Q: What does ML-r2SCAN give for Zn3ScAlO6 [R3m]?
A: The mean lattice thermal conductivity with one isotope of each element at 300 K by the Boltzmann equation in r2SCAN is 23 W/(m K).

Q: What does ML-r2SCAN give for Sr5As2S2 [C2/m]?
A: The mean lattice thermal conductivity with one isotope of each element at 300 K by the Boltzmann equation in r2SCAN is 1.8 W/(m K).

Q: What does ML-r2SCAN give for ordered Na1.5Li1.5P [P2_1/m]?
A: The mean lattice thermal conductivity with one isotope of each element at 300 K by the Boltzmann equation in r2SCAN is 1.5 W/(m K).

Q: What does ML-r2SCAN give for CoMgBaN2 [C2/m] (T/K = 300)?
A: The isotopically pure lattice thermal conductivity is 5 W/(m K).

Task: estimate the ML-r2SCAN result for Sn3Hf7Nd2O23 [P-1] (T/K = 300).
Answer: isotopically pure lattice thermal conductivity 4 W/(m K)

Q: What does ML-r²SCAN+U give for normal spinel Ga2MnO4 (T/K = 300)?
A: The isotopically pure lattice thermal conductivity is 17 W/(m K).

Task: estimate the ML-r2SCAN result for Mg3Na2Ba2As2P2 [C2/c].
Answer: mean lattice thermal conductivity with one isotope of each element at 300 K by the Boltzmann equation in r2SCAN 1.9 W/(m K)

Task: estimate the ML-r²SCAN+U result for NiSO4 [Cmcm] (at 300 K).
Answer: isotopically pure lattice thermal conductivity 11 W/(m K)

Task: estimate the ML-r2SCAN result for Gd3SbO7 [Cmcm] (T/K = 300).
Answer: isotopically pure lattice thermal conductivity 2.0 W/(m K)

Q: What does ML-r2SCAN give for C8H12N2O3 [P2_1]?
A: The mean lattice thermal conductivity with one isotope of each element at 300 K by the Boltzmann equation in r2SCAN is 1.4 W/(m K).

Task: estimate the ML-r²SCAN+rVV10 result for WSeO [Pm].
Answer: mean lattice thermal conductivity with one isotope of each element at 300 K by the Boltzmann equation in r2SCAN 43 W/(m K)

Q: What does ML-r2SCAN give for Be4CdSe4O [I-4] (temperature: 300)?
A: The mean lattice thermal conductivity with one isotope of each element at 300 K by the Boltzmann equation in r2SCAN is 10 W/(m K).

Q: What does ML-r2SCAN give for Pd3MnO8 [R-3m] (temperature: 300)?
A: The mean lattice thermal conductivity with one isotope of each element at 300 K by the Boltzmann equation in r2SCAN is 74 W/(m K).

Q: What does ML-r2SCAN give for Ca2Sc2O5 [Ima2] (at 300 K)?
A: The isotopically pure lattice thermal conductivity is 4 W/(m K).

Task: estimate the ML-r2SCAN result for Cd2Zr3O8 [C2/m].
Answer: mean lattice thermal conductivity with one isotope of each element at 300 K by the Boltzmann equation in r2SCAN 5 W/(m K)

Task: estimate the ML-r²SCAN+rVV10 result for ZnSiAsP [I2_12_12_1].
Answer: mean lattice thermal conductivity with one isotope of each element at 300 K by the Boltzmann equation in r2SCAN 22 W/(m K)

Task: estimate the ML-r2SCAN result for ScZn2CuO4 [P-3m1].
Answer: mean lattice thermal conductivity with one isotope of each element at 300 K by the Boltzmann equation in r2SCAN 20 W/(m K)

Task: estimate the ML-r²SCAN+rVV10 result for Mg2CdSSe2 [Cmc21].
Answer: mean lattice thermal conductivity with one isotope of each element at 300 K by the Boltzmann equation in r2SCAN 6 W/(m K)

Task: estimate the ML-r2SCAN result for GaCrTl2Y2O6 [Pc] (T/K = 300).
Answer: isotopically pure lattice thermal conductivity 2.5 W/(m K)

Q: What does ML-r²SCAN+rVV10 give for Rb3Sb2Br9 [P-3c1]?
A: The mean lattice thermal conductivity with one isotope of each element at 300 K by the Boltzmann equation in r2SCAN is 0.27 W/(m K).

Q: What does ML-r2SCAN give for Mg5OS4 [P3m1] (temperature: 300)?
A: The mean lattice thermal conductivity with one isotope of each element at 300 K by the Boltzmann equation in r2SCAN is 14 W/(m K).

Q: What does ML-r2SCAN give for CdScO5As [P6_3/m] (T/K = 300)?
A: The isotopically pure lattice thermal conductivity is 2.2 W/(m K).

Q: What does ML-r²SCAN+rVV10 give for CaSm2Te4 [Fd-3m]?
A: The mean lattice thermal conductivity with one isotope of each element at 300 K by the Boltzmann equation in r2SCAN is 1.7 W/(m K).

Task: estimate the ML-r²SCAN+U result for CeH2CAs2O6 [C2/m] (at 300 K).
Answer: isotopically pure lattice thermal conductivity 3.0 W/(m K)

Q: What does ML-r²SCAN+rVV10 give for Re2K4Cs2P7 [P-42m] (T/K = 300)?
A: The isotopically pure lattice thermal conductivity is 0.6 W/(m K).

Task: estimate the ML-r²SCAN+U result for WVTiMgO8 [P-1] (T/K = 300).
Answer: isotopically pure lattice thermal conductivity 6 W/(m K)

Q: What does ML-r²SCAN+rVV10 give for GaAtCl [C2/m]?
A: The mean lattice thermal conductivity with one isotope of each element at 300 K by the Boltzmann equation in r2SCAN is 1.4 W/(m K).

Task: estimate the ML-r2SCAN result for Ga2BeO4 [R-3] (temperature: 300).
Answer: mean lattice thermal conductivity with one isotope of each element at 300 K by the Boltzmann equation in r2SCAN 15 W/(m K)

Task: estimate the ML-r2SCAN result for TaTlO3 [R3m].
Answer: mean lattice thermal conductivity with one isotope of each element at 300 K by the Boltzmann equation in r2SCAN 5 W/(m K)

Task: estimate the ML-r2SCAN result for ordered Mg0.25Zn0.75Te [P-43m] (T/K = 300).
Answer: isotopically pure lattice thermal conductivity 13 W/(m K)

Task: estimate the ML-r2SCAN result for hexagonal InGdO3.
Answer: mean lattice thermal conductivity with one isotope of each element at 300 K by the Boltzmann equation in r2SCAN 12 W/(m K)

Q: What does ML-r²SCAN+rVV10 give for Sn2BNSe2 [P21] (temperature: 300)?
A: The mean lattice thermal conductivity with one isotope of each element at 300 K by the Boltzmann equation in r2SCAN is 3 W/(m K).